ML estimates for materials that may not exist (not simulated directly):

At the ML-r²SCAN+rVV10 with HSE06 band edges level, Cd(0001) on BaO(001) (rock salt structure) shows a Φ<sub>Bn</sub> of 1.43 eV.
According to ML-r²SCAN+rVV10 with HSE06 band edges, Y (0001) on Al<sub>2</sub>O<sub>3</sub> (0001) (corundum structure) has a Φ<sub>Bn</sub> of 3.21 eV.
At the ML-r²SCAN+rVV10 level, rhombohedral Rh<sub>3</sub>Bi<sub>2</sub>S<sub>2</sub> (#166) shows a bulk modulus of 102 GPa.
At the ML-r²SCAN+rVV10 level, a (010) slab of triclinic C<sub>10</sub>H<sub>14</sub>CoN<sub>4</sub>O<sub>8</sub> (#2) (from the bulk band edges) shows a valence band maximum below the vacuum level of 5.28 eV.
At the ML-r²SCANh level, rhombohedral P<sub>3</sub>Te<sub>2</sub>O<sub>12</sub> (#148) shows a total (electronic + ionic) dielectric constant of 12.2.
At the ML-r²SCAN+rVV10 with HSE06 band edges level, monolayer PbI<sub>2</sub> on a Pd (100) electrode (remark: this method failed a lab check) shows a Φ<sub>Bn</sub> of 1.00 eV.
According to ML-r²SCAN, a (010) slab of monoclinic K<sub>10</sub>CaSc<sub>8</sub>GeS<sub>20</sub> (#3) has a surface formation energy of 0.40 J/m2.
At the ML-HSE06 on a learned potential's paths level, Lu diffusion via vacancies in tetragonal Lu<sub>2</sub>Ge<sub>2</sub>O<sub>7</sub> (#120) (ion charge: 3, path: the easiest) shows a diffusion energy barrier of 2.08 eV.
According to ML-r²SCAN+rVV10, Ba2Ca3As4 (P21/c) has a ΔH<sub>f</sub> of -1.40 eV atom⁻¹.
At the ML-r²SCAN+rVV10 level, monolayer BiOCl on a Cr (110) electrode shows an energy per unit area to separate the interface into unrelaxed slabs of 1.52 J/m2.
According to ML-r²SCAN with HSE06 band edges, C on N's site in AlO(NO3) (P21) (remark: further charges may be stable) has a (0/-1) defect level above the top of the valence band of 3.02 eV.
According to ML-r²SCAN, the (0001) surface of Al7Ge2 (R-3m) has a workfunction of 4.28 eV.